Estimates for ideal, clean interfaces

Ag (110) on top of Bi$_2$O$_2$Se (103) by estimated r2SCAN+rVV10 (remark: this method failed a lab check: work of separation) -> work of separation 0.99 J/m²